| Compound | Space group | System | Functional | Remark | Result |
|---|---|---|---|---|---|
| GaInZn4Rb3S4O3 | P1, no. 1 | temperature: 300 | ML-r²SCAN | - | κ_L (avg., isotopically pure, 300 K, r2SCAN-BTE) 0.87 W m⁻¹ K⁻¹ |
| Ra2HfSe4 | Cmm2 | - | ML-r²SCAN+rVV10 | - | CBM effective mass 0.42 m_0 |
| AlAs0.8125Sb0.1875/In0.4375Al0.5625As0.375P0.625 on AlAs(001) | - | - | ML-HSE06 with spin–orbit coupling | this method failed a lab check | conduction band discontinuity ΔE_c (positive if higher in In0.4375Al0.5625As0.375P0.625) 0.11 eV |
| SrO3Cl | P2_1/m, no. 11 | - | ML-r²SCAN | - | CBM effective mass 7.1 m_0 |
| WSSe monolayer (S side down) supported on In(101) | - | - | ML-r²SCAN+rVV10 | - | work of separation without relaxation 0.42 J/m2 |
| Co10CaO15 | P4/n, no. 85 | - | ML-r²SCAN+U | - | K_0 177 GPa |
| Te0.69Ti0.24Sb0.07 glass | - | - | ML-r²SCAN+rVV10 | a learned potential made the glass | tensile modulus 26.6 GPa |
| ZrO2 | P4_2/n, no. 86 | (001)-oriented surface | ML-r²SCAN | - | ionization energy 7.61 eV |